compound; method; remark; work of separation [J/m²]
tetragonal Ba3In2O6(001)/orthorhombic GeSe(100) interface; ML-r2SCAN+rVV10; this method failed a lab check; 0.7
orthorhombic ZnSiN2(010)/monoclinic VS4(11-1) interface; ML-r2SCAN+rVV10; this method failed a lab check; 0.6
I4/mmm Mn2Au(001) on P2/c InTaO4(010); ML-r2SCAN+rVV10; this method failed a lab check; 1.9
Pmna PdP2O6(010) on Amm2 La4O4Se3(110); ML-r2SCAN+rVV10; this method failed a lab check; 1.0
I4/mmm Gd2BiO2(001) on Pm-3m BaSnO3(100), fit 3; ML-r2SCAN+rVV10; this method failed a lab check; 3.3
t-ZrO2(100)/tetragonal La2O2Te(101) interface; ML-r2SCAN+rVV10; this method failed a lab check; 1.4
hexagonal Co(0001)/rhombohedral KYS2(10-14) interface; ML-r2SCAN+rVV10; this method failed a lab check; 1.2
cubic MgRh2O4(111)/orthorhombic LaAsTe(101) interface; ML-r2SCAN+rVV10; this method failed a lab check; 2.2